ML estimates for known or invented materials (not first-principles results).

Within ML-r2SCAN, Co1 F4 Sr1(0001) (R-3) is found to have a surface energy of 0.45 J/m2. Al4 C2 Mn3 Ta4 (P-3m1) was studied in ML-r2SCAN, where its estimated E_gap equals 0.00 eV.